Calculated results with some random noise added

Q: What does approximate hybrid DFT (HSE06) give for a Sr atom occupying a Hf lattice site complexed with a Ca atom occupying a Hf lattice site (Sr_Hf–Ca_Hf) in m-hafnium oxide (remark: the host may rearrange around Ca_Hf–Sr_Hf(0); the host may rearrange around Ca_Hf(0); the host may rearrange around Sr_Hf(0))?
A: The binding energy of the complex for neutral defects (> 0 is attractive) is 0.13 eV.